Machine-learning estimates, not calculations

Pbam Y4C5(110) on I41/a CaZnF4(112) by ML-predicted r2SCAN+rVV10 (remark: this method failed a lab check: work of separation) -> work of separation 1.82 J/m²
Bi(0001) on top of Sm2O2S(01-11) by ML-predicted r2SCAN+rVV10 (remark: this method failed a lab check: work of separation) -> work of separation 0.28 J/m²